Machine-learning estimates, not calculations

Task: estimate the ML-predicted r²SCAN+rVV10 result for platinum diselenide (0001) (P-3m1)/indium germanate (010) (C2/m) (remark: this method failed a lab check: work of separation).
Answer: separation work 0.49 J/m²

Task: estimate the ML-predicted r²SCAN+rVV10 result for Ti3Ge(110) (I-4)/sodium bromide (110) (Fm-3m) (remark: this method failed a lab check: work of separation).
Answer: separation work 0.6 J/m²

Q: What does ML-predicted r²SCAN+rVV10 give for magnesium(0001) (P63/mmc)/silicon(110) (Fd-3m) (remark: this method failed a lab check: work of separation)?
A: The separation work is 1.94 J/m².

Q: What does ML-predicted r²SCAN+rVV10 give for thulium(0001) (P63/mmc)/KNdTe2(0001) (R-3m) (remark: this method failed a lab check: work of separation)?
A: The separation work is 0.38 J/m².

Task: estimate the ML-predicted r²SCAN+rVV10 result for BiGaO3(100) (Pcca)/potassium tetrachloropalladate(II) (001) (P4/mmm).
Answer: separation work 0.39 J/m²

Task: estimate the ML-predicted r²SCAN+rVV10 result for P63/mmc Os(0001) on Pm-3m ErMg(111).
Answer: separation work 3.63 J/m²

Task: estimate the ML-predicted r²SCAN+rVV10 result for magnesium oxide (100) (Fm-3m)/ruthenium diphosphide (101) (Pnnm).
Answer: separation work 0.78 J/m²

Q: What does ML-predicted r²SCAN+rVV10 give for LuRh2(110) (Fd-3m)/Ba2ZrO4(110) (I4/mmm) (remark: this method failed a lab check: work of separation)?
A: The separation work is 1.58 J/m².

Task: estimate the ML-predicted r²SCAN+rVV10 result for P63/mmc V2AlC(0001) on Fm-3m NiSi2(111).
Answer: separation work 4.09 J/m²

Task: estimate the ML-predicted r²SCAN+rVV10 result for Im-3m Ta(110) on Pm-3m MgAg(110).
Answer: separation work 3.29 J/m²

Task: estimate the ML-predicted r²SCAN+rVV10 result for TiTc(111) (Pm-3m)/zinc sulfide (0001)A (P63mc) [4H polytype] (remark: this method failed a lab check: work of separation).
Answer: separation work 2.38 J/m²

Task: estimate the ML-predicted r²SCAN+rVV10 result for cobalt(10-11) (P63/mmc)/germanium selenide (100) (Pnma) (remark: this method failed a lab check: work of separation).
Answer: separation work 2.29 J/m²